Properties predicted by machine learning for possibly hypothetical materials.

[ML-HSE06, on the structure from r2SCAN+U] GaO9Rb2TeV3 (P21/c, no. 14): ε_inf = 3.3
[ML-r2SCAN with HSE06's shift] amorphous La23Se50S27 (remark: a learned potential made the glass; this method failed a lab check): estimated optical band gap E_g from the Tauc plot = 1.8 eV
[ML-DFT-r2SCAN] Ba8Cu3In2P9Zr6 (C2/m, no. 12), neutral vacant Ba site, Ba-rich conditions: formation energy E_f = 2.5 eV
[ML-DFT-HSE06] As3Ba2CdLi2Na (Fmmm, no. 69): E_form = -0.9 eV atom⁻¹
[ML-r2SCAN+rVV10 with HSE06 band edges] Nb2S9 (P-1, no. 2), N atom occupying a S lattice site (remark: further charges may be stable): E(0/-1) - E_VBM = 0.9 eV
[ML-HSE06 + SOC] In0.0625Ga0.9375P/GaP on AlAs0.9375Sb0.0625(001) (remark: this method failed a lab check): valence band discontinuity ΔE_v (positive if higher in the first layer) = 0.0 eV
[ML-DFT-r2SCAN] MnRu4Te8VZr8(310) surface (I4/m, no. 87): E_vac − E_F = 3.7 eV
[ML-r2SCAN+rVV10] amorphous S56Sn40W4 oxide (remark: a learned potential made the glass): Young's modulus E = 57 GPa
[ML-DFT-r2SCAN] ClOSm (P4/nmm, no. 129) (remark: without LO-TO splitting): highest-frequency Γ mode without LO–TO splitting = 507 1/cm
[ML-DD-RSH-CAM] CuB2N3 (Cmcm), N vacancy (remark: further charges may be stable): E(+1/0) - E_VBM = 1.8 eV
[ML-DFT-r2SCAN] fcc Ag, dilute-limit Ti incorporation: enthalpy of solution from the pure element = 0.6 eV
[ML-r2SCAN with HSE06's shift] non-crystalline SiYON (27.8 at.% Si, 13.1 at.% Y, 27.2 at.% O and 31.9 at.% N) (remark: a learned potential made the glass; this method failed a lab check): estimated optical band gap E_g from the Tauc plot = 4.5 eV
[ML-DFT-r2SCAN] Al4Au2Cu3Ga5Ti6(001) surface (C2/m, no. 12): surface energy σ = 1.5 J/m^2
[ML-DFT-r2SCAN] CsScUO4F2 (P21/m): hole mass = 4 m_e
[ML-DFT-r2SCAN] Ge3MoRh2Sc3 (Amm2, no. 38): intraband plasma frequency = 2.7 eV
[ML-DFT-r2SCAN] B10NiY2 (Pbam, no. 55): G-modulus = 135 GPa
[ML-r2SCAN+rVV10 with HSE06 band edges] Cu2ZnGeTe4(100)/BaSnO3(110) interface: valence band discontinuity ΔE_v (positive if higher in the film) = 2.8 eV
[ML-DFT-r2SCAN] Al3H12K2Li (R-3m, no. 166): hole mass = 1.3 m_e
[ML-HSE06 + SOC] In0.4375Ga0.5625As/Al0.25Ga0.75As on Ge(001) (remark: this method failed a lab check): conduction band discontinuity ΔE_c (positive if higher in the second layer) = 0.5 eV
[ML-DFT-r2SCAN] FeIr2Mn3 (P1, no. 1): intraband plasma frequency = 2.3 eV
[ML-DFT-r2SCAN] amorphous Sn71Pb29 oxide (remark: a learned potential made the glass): ε_s = 16
[ML-r2SCAN with HSE06's shift] non-crystalline aluminum germanium silicon oxide (Al0.61Ge0.33Si0.06O1.695) (remark: a learned potential made the glass; this method failed a lab check): estimated optical band gap E_g from the Tauc plot = 4.7 eV
[an ML model of a dielectric-dependent hybrid + SOC] KNbO3/SrSn0.5Zr0.5O3 heterojunction (substrate: GdScO3(001)) (remark: this method failed a lab check): valence band discontinuity ΔE_v (positive if higher in the first layer) = 0.7 eV
[ML-r2SCAN+rVV10] F6Fr2Hg (Fm-3m, no. 225): E_form = -2.0 eV atom⁻¹
[ML-r2SCAN+rVV10] MoNb2Sr6 (P-1), (001) surface: surface energy σ = 0.4 J/m^2
[ML-HSE06 + SOC] Ga0.1875In0.8125P/Al0.25Ga0.75As0.6875Sb0.3125 heterojunction (substrate: GaAs0.5P0.5(001)) (remark: this method failed a lab check): valence band discontinuity ΔE_v (positive if higher in the first layer) = -0.8 eV
[ML-r2SCAN on a learned potential's paths] Ca2Ta2O7 (Fd-3m), Ca migration by the vacancy mechanism, charge: 2, path: the easiest: migration energy = 2.1 eV
[ML-r2SCAN+rVV10] B2F20In9Y3 (Fdd2, no. 43): estimated energy band gap = 1.1 eV
[ML-DFT-r2SCAN] Ir4ZnZr (F-43m, no. 216): direction-averaged coefficient of linear thermal expansion (CLTE) at room temperature = 8 10⁻⁶/K
[ML-DFT-r2SCAN] CrIr2V (P4/mmm, no. 123): G-modulus = 145 GPa
[ML-r2SCAN+rVV10] amorphous Si85Mg15 oxynitride with 24% N (remark: a learned potential made the glass): dens. = 2.6 g/cm3
[ML-DFT-r2SCAN] AgSi3Ti6 (Cm, no. 8): intraband plasma frequency = 1.9 eV